ML estimates for known or invented materials (not first-principles results)

1. ScCo2B4 in Immm: ML-r2SCAN Drude plasma frequency 3.20 eV
2. Al2CoRu5B2 in P4/mbm: ML-r2SCAN Drude plasma frequency 3.28 eV
3. Al2Nb2V3 in C2/m: ML-r2SCAN Drude plasma frequency 2.43 eV
4. Fe7Cu9Pd3Pt15 in P4/mmm, No. 123: ML-r2SCAN Drude plasma frequency 4.89 eV
5. Er5Ni6AgAs4S9 in P2/c: ML-r2SCAN Drude plasma frequency 2.26 eV
6. Mg2Li5V in Pnnm, No. 58: ML-r2SCAN Drude plasma frequency 3.20 eV
7. Mg2Pt4In3 in C2/m, No. 12: ML-r2SCAN Drude plasma frequency 5.66 eV
8. La3ScHf2O9 in P-3m1, No. 164: ML-r2SCAN Drude plasma frequency 2.39 eV